These calculated values have been blurred a little, so none is exact

{"formula": "monoclinic ZrO2", "sg": "P21/c", "case": "1NN complex of substitutional Ca on the Zr site with C occupying one O site", "xc": "approximate HSE06", "transition level above valence band (-2/-4) [eV]": 4.16}
{"formula": "HfO2", "sg": "Pca21", "case": "Sr substituting for Hf as a nearest neighbour of the Sr-on-Hf substitution", "xc": "approximate HSE06", "ε(0/-1) − E_V [eV]": 1.32}
{"formula": "HfZrO4", "sg": "Pc", "case": "Sr substituting for Hf and N substituting for O side by side, an ordered alloy", "xc": "approximate HSE06", "remark": "the host may rearrange around N_O–Sr_Hf(+3)", "+3/+2 thermodynamic level (from VBM) [eV]": 0.77}
{"formula": "MgO", "sg": "Fm-3m", "case": "complex of nitrogen on the oxygen site and titanium replacing a magnesium atom", "xc": "approximate HSE06", "+2/+1 ionization level above the VBM [eV]": 0.88}
{"formula": "β-Ga2O3", "sg": "C2/m", "case": "S atom occupying an O site paired with Zr replacing a Ga atom", "xc": "approximate HSE06", "+3/+1 level relative to the VBM [eV]": 1.31}
{"formula": "cubic GaP", "case": "Mg on Ga's site next to a vacancy of Ga", "xc": "approximate HSE06", "remark": "Mg_Ga–v_Ga can rearrange into a lower defect", "transition level above valence band (-3/-4) [eV]": 1.8}
{"formula": "wurtzite AlN", "case": "zirconium at an aluminum site", "xc": "approximate HSE06", "+1/0 thermodynamic level (from VBM) [eV]": 4.8}
{"formula": "sapphire (Al2O3)", "case": "substitutional Y on the Al sublattice next to an O vacancy", "xc": "approximate HSE06", "thermodynamic -1/-2 level above the valence band [eV]": 7.48}